Estimates for ideal, clean interfaces

Crystal  Method  Work of separation W_sep [J m-2]
Pnnm PtGe2(010) on Pnma Nb2C(011)  ML-estimated r²SCAN+rVV10  2.84
Pm-3m Sc3InN(100) on P42/mnm V8N(100)  ML-estimated r²SCAN+rVV10  3.61
rhombohedral SmSI (0001)/trigonal MgBe2N2 (0001)  ML-estimated r²SCAN+rVV10  0.23
orthorhombic CuSe2 (001)/cubic YZn (100)  ML-estimated r²SCAN+rVV10  4.53